Estimates, from a fitted model

Columns: ML-estimated formation enthalpy [eV atom⁻¹]; ML-estimated Debye temperature θ_D [kelvins]
YbS11 -0.42, 180
In2Sr3 -0.42, 170
Ag8SiSe6 -0.23, 150
Fe3Zn4Hf8 -0.30, 250
GaCu (No. 221) -0.13, 340
CeSO -3.02, 350
Gd5As3 -1.31, 230
MnEu (No. 63) -0.04, 190
GdO2 -3.28, 400
AsIO2 -0.93, 180
Si3Ni2 -0.35, 490
MnTb -0.07, 230
Au2AgGaSe5 -0.23, 160
Cd2O6 -0.53, 310
Fe4NdSb -0.27, 300
BiS0.9ISe0.1 -0.40, 140
FeNi8 -0.08, 460
MoNa3N3 (No. 9) -0.47, 380
NCl5 0.12, 160
Li3ZnGeI3Br6 -1.11, 140
GdB3 -0.59, 540
GdO2K (No. 11) -3.00, 370
La2O -2.05, 240
HgCu2Tb2 -0.40, 190